Estimates, from a fitted model

# ML-estimated formation enthalpy [eV/atom]
Co17Si4: -0.23
NbCd2SnC8F19: -1.8
TeO4: -0.46
CaVCrSO8: -2.3
HfAl2.15Zn0.85: -0.44
C2/m Sm4Te3S4: -1.9
GdCoGa3: -0.56
Ag4PbO5: -0.34
TbZr: -0.07
ZrCoO3: -2.7
Eu0.94Gd0.06CoO2.982: -2.4
NbRuBr8: -0.74
AlCr2Sn: -0.07
LiBBr4: -1.0
Ba3C6O12N2: -1.9
Y2InN3: -1.3
Nb4Te: -0.22
La3Ge4: -0.9
Mg0.97Li0.03: -0.02
TlAg3: 0.02
Nb5Zn: -0.03
HfAl0.4Zn2.6: -0.33
LaMn0.47Ga0.53O3: -3.0
Nb3Ga2I5Cl6: -1.0
Al2GeO5 (#15): -2.9
LiMgO2: -2.4
Rb2ZnF4 (rubidium tetrafluorozincate) (#139): -2.9
Nb5Se8: -1.0
Cs3HoBr6: -2.2
Li7SbS6: -1.2
Cs2RbNdF6: -3.5
W0.94Ta0.06O3: -2.2